Estimates for ideal, clean interfaces

{"formula": "P63/mmc V2AlC(10-10) on Fm-3m Mg2Ge(110)", "xc": "estimated r²SCAN+rVV10", "remark": "this method failed a lab check: work of separation", "W_sep [J/m²]": 1.55}
{"formula": "Immm Ti3B4(001) on Pnma CoB(110)", "xc": "estimated r²SCAN+rVV10", "W_sep [J/m²]": 4.7}
{"formula": "hexagonal TiSe(101̄0)/cubic ScS(100) interface", "xc": "estimated r²SCAN+rVV10", "W_sep [J/m²]": 0.44}
{"formula": "Pm-3m BaNbO3(100) on Fm-3m Pd(111)", "xc": "estimated r²SCAN+rVV10", "W_sep [J/m²]": 2.78}
{"formula": "F-43m AlAs(110) on I-42d AgGaTe2(101)", "xc": "estimated r²SCAN+rVV10", "W_sep [J/m²]": 0.66}
{"formula": "CsCl-type TbZn(110)/hexagonal NiAs(101̄0) interface", "xc": "estimated r²SCAN+rVV10", "W_sep [J/m²]": 2.64}
{"formula": "rock-salt LiI(100)/orthorhombic InS(100) interface", "xc": "estimated r²SCAN+rVV10", "W_sep [J/m²]": 0.2}
{"formula": "R-3m KPrS2(10-14) on P63/mmc CuScO2(10-10)", "xc": "estimated r²SCAN+rVV10", "W_sep [J/m²]": 0.61}
{"formula": "CrB-type NiB(110)/A-type Nd₂O₃(0001) interface", "xc": "estimated r²SCAN+rVV10", "remark": "this method failed a lab check: work of separation", "W_sep [J/m²]": 1.41}
{"formula": "Fm-3m Cu(111) on P63/mmc Hf(0001)", "xc": "estimated r²SCAN+rVV10", "W_sep [J/m²]": 4.07}
{"formula": "ζ-Fe2N-type V₂C(111) with a Pb(001) overlayer", "xc": "estimated r²SCAN+rVV10", "remark": "this method has passed no lab check, and failed one on pairs that react", "W_sep [J/m²]": 1.97}
{"formula": "hexagonal Zr(101̄0)/orthorhombic HfSi(210) interface", "xc": "estimated r²SCAN+rVV10", "W_sep [J/m²]": 3.57}